Machine-learning estimates, not calculations

Q: What does ML-HSE06 give for a Cr–Zn defect pair (Cr_i–Zn_Ge) in α-Ge?
A: The binding energy E_b ((Zn_Ge-Cr_i)^0 formed from Zn_Ge^-2 + Cr_i^+2, energy cost of separating the pair) is 1.47 eV.